These calculated values have been blurred a little, so none is exact

zircon, ZrSiO4, complex of N at an O site and P in place of one Si atom by approximate HSE06 → transition level above valence band (0/-2) 5.98 eV
wurtzite GaN, Fe-on-Ga substitution next to Sc substituting for Ga by approximate HSE06 → transition level above valence band (+1/0) 0.18 eV
Al2O3, interstitial Ge atoms in the +4 charge state, θ-phase by approximate r2SCAN (remark: In r2SCAN a form with the displaced host atom further from the guest, or the host further rearranged, lies up to 0.2 eV below the lowest compact form) → activation energy for migration (along [0 1 0]) 1.42 eV
monoclinic ZrO2 in P21/c, Si occupying one Zr site and an interstitial F atom side by side by approximate HSE06 (remark: Si_Zr–F_i can rearrange into a lower defect; F_i can rearrange into a lower defect) → binding energy associated with Si_Zr(0) + F_i(-1) → Si_Zr–F_i(-1) 1.28 eV
silicon, S substituting for Si and a single Te atom replacing Si side by side by approximate HSE06 → transition level above valence band (+1/0) 1.06 eV
monoclinic HfO2, Mg_Hf substitution paired with W substituting for Hf by approximate HSE06 → E(-2/-3) − E_VBM 5.34 eV
zinc-blende ZnSe in F-43m, empty Zn lattice site in the first coordination shell of the V_Se defect by approximate HSE06 → binding energy (Fermi level at mid-gap) 1.99 eV
2H-MoS2 in P63/mmc, W at a Mo site beside C substituting for S by approximate HSE06 → reaction energy gain for C_S(0) + W_Mo(0) → C_S–W_Mo(0) -0.57 eV
bixbyite In2O3, N on O's site next to Zn on In's site by approximate HSE06 → binding energy of the pair in charge state +1 1.53 eV
AlAs, interstitial Sb atoms with charge +1, zinc-blende by approximate HSE06 → migration enthalpy (in all three dimensions) 0.95 eV
ZnO in P63mc, Ta in interstitial configuration in charge state +5, wurtzite by approximate HSE06 (remark: In r2SCAN a form with the displaced host atom further from the guest, or the host further rearranged, lies up to 0.8 eV below the lowest compact form) → activation energy for migration (within the (0 0 1) plane) 1.58 eV
zinc-blende GaP, N_P-V_P pair by approximate HSE06 (remark: N_P–v_P can rearrange into a lower defect) → +3/+1 level below the conduction band minimum 1.84 eV